Estimates, from a fitted model

Columns: ML-estimated band gap [eV]; ML-estimated bulk modulus [gigapascals]; ML-estimated T_m [K]; ML-estimated heat conductivity [W m⁻¹ K⁻¹]; ML-estimated highest Γ-point phonon frequency [cm⁻¹]
CdSn$_{0.8}$Si$_{0.2}$P$_{2}$ | 1.5, 71, 1078, 4.27, 440
AgLaHfS$_{4}$ | 1.9, 69, 1567, 0.99, 354
Ba$_{8}$Nb$_{3}$Ge$_{2}$N$_{13}$ | 2.3, 86, 1684, 1.79, 858
Ba$_{2}$HfSnO$_{6}$ | 4.6, 169, 2606, 6.1, 755
Rb$_{2}$SnI$_{5}$Br | 1.4, 11.2, 690, 0.388, 182
SnHg7P4Br1.8Cl4.2 | 2.0, 32.8, 664, 0.54, 419
YbCr$_{2}$TeSe$_{13}$ | 0.9, 28.5, 903, 0.82, 297
CuHgGaTe$_{3}$ | 0.69, 46.8, 964, 1.16, 208
BaY2O4 | 5.2, 119, 2384, 2.62, 595
SrMgZnN$_{2}$ (No. 164) | 2.2, 101, 1493, 4.13, 593
TeMo3S7I6 | 1.3, 15.0, 689, 1.02, 502
NaMn$_{10}$NbCd$_{6}$O$_{28}$ | 1.8, 160, 1574, 3.05, 721
MoS$_{0.34}$Se$_{1.66}$ | 1.6, 47.9, 1460, 23.6, 417
RbCaBr$_{3}$ | 6.5, 17.7, 970, 0.85, 207
ZnHgZr$_{4}$S$_{4}$N$_{4}$ | 1.8, 128, 1768, 3.16, 613
Ga$_{6}$SiTe$_{10}$ | 1.2, 31.7, 1018, 1.23, 394